Formula; Space group; Functional; Debye temperature from the first moment of the phonon density of states [K]
CaWO3; C2221; ML-r2SCAN+U; 647
BeLiKF4; P63; ML-r2SCAN; 674
AlLaTeO6; P-31c; ML-r2SCAN; 770
ScBa2SbO6; P21/c; ML-r2SCAN; 591
Cu4La8Te9As3; P-31m; ML-r2SCAN; 203
Al2ZnS4; F-43m; ML-r2SCAN; 507
LiInSe2; R-3m; ML-r2SCAN; 260
HfSn3O8; P1; ML-r2SCAN; 721
NaAcC2N4; I422; ML-r2SCAN; 994
Ba3InN3; P63/m; ML-r2SCAN; 386
Li2PbO2; C2/c; ML-r2SCAN; 635
MnTiTaZr; P-3m1; ML-r2SCAN; 312
Fe3ZrN; Pm-3m; ML-r2SCAN; 497
Rh2CeP2; R3m; ML-r2SCAN; 381
Zr4RuMn; I41/a; ML-r2SCAN; 276
Mn3CaO4; Pm-3m; ML-r2SCAN+U; 526
Ru3Sr2O9; I23; ML-r2SCAN; 671
ordered HgSn0.5Si0.5P2; I-4; ML-r2SCAN; 424
NpI3; Cmcm; ML-r2SCAN+rVV10; 156
MgNaKF4; P63; ML-r2SCAN; 480
Hf3Si; P42/n; ML-r2SCAN; 314
TaFeSb; F-43m; ML-r2SCAN; 377
Sn2CuCa; I-43m; ML-r2SCAN; 228
SiZr3O8; P-1; ML-r2SCAN; 808